The following values are all machine-learning estimates of the named functional's results, rather than calculations or measurements. Some random noise has been added.

Property: incremental binding energy (separate cluster and interstitial minus the combined complex, all neutral); system: an extra platinum atom between lattice sites bound to a vacancy with four C on neighbouring lattice sites in Si; estimated HSE value: 1.40 eV.
We report the estimated r²SCAN work of separation for the Ir (111)/Ru-terminated RuSi (111) (caesium chloride structure) junction incorporating sulfur at 0.29 monolayer coverage (remark: not checked against measurements) as 1.4 J m-2.
Turning to a film of V (110) on YOF (0001) (rhombohedral oxyfluoride structure) with carbon impurities at 1.0e15 cm⁻² at the interface (remark: this method failed a lab check: a work of adhesion's change between two substrates), the estimated r²SCAN+rVV10 work of separation (relaxed separated slabs minus the joined interface, per unit area, with the impurity on its preferred side) amounts to about 0.61 J m-2.
If estimated HSE is used for interstitial S next to interstitial Zr in diamond-cubic Ge (Fd-3m), the resulting binding energy E_b for neutral pair from neutral constituents (positive = bound) is 1.2 eV.
This section concerns the Na–B complex (Na$_\text{Ge}$–B$_\text{i}$) in germanium, whose binding energy E$_{b}$ (isolated defects minus complex) for neutral pair from neutral constituents in estimated HSE is 4.4 eV.
With exchange and correlation described by estimated HSE, the complex binding energy (neutral defects, > 0 is attractive) for a nearest-neighbor Re_Si–Ni_Si pair in Si is 0.75 eV.
The estimated r²SCAN result for the relaxed work of separation of an overlayer of Rh (111) on Hf-terminated SrHfO3 (101) (orthorhombic perovskite structure) with a sheet density of 3.0e14 boron atoms per cm² at the buried interface (remark: not checked against measurements) is 1.52 J m-2.
For reference, the estimated HSE incremental interstitial binding energy for the Cu_i defect held at a vacancy whose nearest neighbours include two B in diamond-cubic Ge (Fd-3m) (remark: all defects neutral) is 3.2 eV.
According to estimated r²SCAN, the segregation energy for the Zn_Si substitutional defect sitting between the ScGe film and the SiGe (100) surface (remark: an idealized interface) equals -1.8 eV.
At the estimated r²SCAN+rVV10 level, the work of separation (relaxed separated slabs minus the joined interface, per unit area, with the impurity on its preferred side) for Ir (001) bonded to YVO4 (100) (zircon structure) with an amount of chlorine equivalent to 0.75 ML in between (remark: this method failed a lab check: a work of adhesion's change between two substrates) is about 0.4 J m-2.
The short answer is that the estimated HSE E_bind for neutral defects (positive if bound) for a vacancy of Ti next to Sb on Ti's site in tetragonal SrTiO3 (I4/mcm) is about 3.2 eV.
The value we adopt for the estimated r²SCAN interface segregation energy of the Se_Si substitutional defect at the interface of HfSi on SiGe (110) (remark: an idealized interface) is -2.8 eV.
The estimated HSE result for the E$_{bind}$ (neutral pair from neutral constituents, > 0 is attractive) of Ge on Ga's site next to Zn on Ga's site in zinc-blende GaSb (F-43m) is 1.24 eV.
